We used a machine-learned model to estimate what the named method would give for every value below; these are not calculations or measurements. Some random noise has been added.

The table lists the ML-predicted r2SCAN meta-GGA segregation energy (negative when the best interface site is more stable than a site inside the semiconductor) for a single niobium interstitial at the junction of Re and Si(110) (remark: an idealized interface) as -2.2 eV.
Going by ML-predicted HSE06 hybrid DFT, the binding energy (positive if they attract) (between neutral defects) for a pair made of a C interstitial and a substitutional Sb impurity (C_i–Sb_Ge) in diamond-cubic germanium (Fd-3m) should be 1.04 eV.
According to ML-predicted r2SCAN meta-GGA, the interfacial segregation energy (energy at the preferred interface site, taking the semiconductor interior as zero) for an extra platinum atom between lattice sites at the plane of contact between La and Ge(111) (remark: an idealized interface) equals -3.6 eV.
Using ML-predicted r2SCAN meta-GGA, we find that the interfacial dopant segregation energy for the HfOs (relaxed from COD 1523505)/Si(110) heterointerface hosting one selenium atom in place of a host Si atom (remark: an idealized interface) is -2.0 eV.
The ML-predicted HSE06 hybrid DFT data give the E_b (isolated defects minus complex) for neutral defects for a complex of interstitial Ag and N incorporated on the P sublattice in ZB InP as about 0.4 eV.
Based on ML-predicted r2SCAN meta-GGA, the minimum segregation energy (interface minus semiconductor interior, at the most favourable site) for an interface between Sc5Si3 and Ge(001) containing the S_Ge substitutional defect (remark: an idealized interface) is estimated at -4.22 eV.
